ML-DD-r2SCANH with spin-orbit coupling gives Sr2HfMgS6 in P-3m1 a predicted energy gap of 2.0 eV. ML-DFT-HSE06 gives Ca3Hf2O7 in Cmc2_1 a predicted energy gap of 6.2 eV.